Properties predicted by machine learning (not first-principles results)

With ML-r²SCAN, we obtain for a neutral Rb vacancy (VRb) in Rb3Mg3Hg3RhAu5 (space group #8) (Rb-rich conditions) an E_form of 1.49 eV.
Calculations on As in Ni at 900 K with ML-r²SCAN yield a GB segregation free energy of -0.61 eV.